Surrogate-model predictions

{"formula": "TaC (100) [Fm-3m]/VP (10-10) [P63/mmc] stack", "xc": "ML-r2SCAN+rVV10", "work of separation per unit area [J/m²]": 1.24}